Estimated by a model fitted to DFT

Pbcn W2C(010) on Pm-3m TbZn(110) by ML-estimated r²SCAN+rVV10 => ideal work of separation (W_sep) 3.87 J/m^2
cubic TbHg(110)/trigonal SiO2(10-10) by ML-estimated r²SCAN+rVV10 (remark: this method failed a lab check: work of separation) => ideal work of separation (W_sep) 3.03 J/m^2
hexagonal Pr(0001)/C15 HfMo2(100) by ML-estimated r²SCAN+rVV10 => ideal work of separation (W_sep) 3.08 J/m^2
cubic ScPt3(110)/rhombohedral Zr3O(11-23) by ML-estimated r²SCAN+rVV10 => ideal work of separation (W_sep) 4.83 J/m^2
orthorhombic IrGe(001)/monoclinic InGa3N4(010) [wurtzite (11-20)] by ML-estimated r²SCAN+rVV10 (remark: this method failed a lab check: work of separation) => ideal work of separation (W_sep) 2.42 J/m^2
rhombohedral Pt2Te3(0001)/orthorhombic NiGe(101) by ML-estimated r²SCAN+rVV10 => ideal work of separation (W_sep) 1.28 J/m^2
MAX-phase Ti2AlN(0001)/hexagonal Ru(10-11) by ML-estimated r²SCAN+rVV10 => ideal work of separation (W_sep) 6.41 J/m^2
Fm-3m Ni(100) on F-43m CdTe(100) by ML-estimated r²SCAN+rVV10 (remark: this method failed a lab check: work of separation) => ideal work of separation (W_sep) 2.03 J/m^2
fcc Au(111)/rhombohedral NaTmS2(0001) by ML-estimated r²SCAN+rVV10 (remark: this method failed a lab check: work of separation) => ideal work of separation (W_sep) 0.5 J/m^2
tetragonal WSi2(101)/TiSi2(021) [Cmcm] by ML-estimated r²SCAN+rVV10 => ideal work of separation (W_sep) 2.71 J/m^2
rhombohedral Ti5Al2C3(0001)/cubic TaIr3(100) by ML-estimated r²SCAN+rVV10 => ideal work of separation (W_sep) 6.21 J/m^2
hexagonal Mo2GaC(0001)/C15 MgCu2(100) by ML-estimated r²SCAN+rVV10 => ideal work of separation (W_sep) 3.51 J/m^2
Pm-3m HoMg(100) on Fm-3m K2S(110) by ML-estimated r²SCAN+rVV10 (remark: this method failed a lab check: work of separation) => ideal work of separation (W_sep) 0.79 J/m^2
orthorhombic InOF(101)/zinc-blende AlSb(110) by ML-estimated r²SCAN+rVV10 => ideal work of separation (W_sep) 1.52 J/m^2
P63/mmc TaS2(0001) on Fdd2 Y3Ge5(001) by ML-estimated r²SCAN+rVV10 => ideal work of separation (W_sep) 0.86 J/m^2
Pm-3m SrMg(110) on F-43m InP(110) by ML-estimated r²SCAN+rVV10 (remark: this method failed a lab check: work of separation) => ideal work of separation (W_sep) 1.87 J/m^2
Pbam Bi2Al4O9(100) on Fm-3m Rb2SnCl6(110) by ML-estimated r²SCAN+rVV10 => ideal work of separation (W_sep) 0.17 J/m^2
fluorite-type NiSi2(111)/rhombohedral Ti2O3(11-20) by ML-estimated r²SCAN+rVV10 => ideal work of separation (W_sep) 1.56 J/m^2
orthorhombic CoB(001)/tetragonal NbP(101) by ML-estimated r²SCAN+rVV10 => ideal work of separation (W_sep) 3.71 J/m^2
rock-salt InTe(111)/fcc Au(100) by ML-estimated r²SCAN+rVV10 => ideal work of separation (W_sep) 1.69 J/m^2
cubic TmMg(110)/hexagonal BaAg5(10-10) by ML-estimated r²SCAN+rVV10 => ideal work of separation (W_sep) 2.08 J/m^2
ZrSi2-type HfGe2(010)/rhombohedral MgPdF6(01-12) by ML-estimated r²SCAN+rVV10 (remark: this method failed a lab check: work of separation) => ideal work of separation (W_sep) 4.68 J/m^2
P6/mmm TaB2(10-11) on P-4m2 InGaSb2(001) [zincblende (100)] by ML-estimated r²SCAN+rVV10 (remark: this method failed a lab check: work of separation) => ideal work of separation (W_sep) 1.74 J/m^2
fcc Rh(111)/tetragonal TaAs(001) by ML-estimated r²SCAN+rVV10 => ideal work of separation (W_sep) 5.89 J/m^2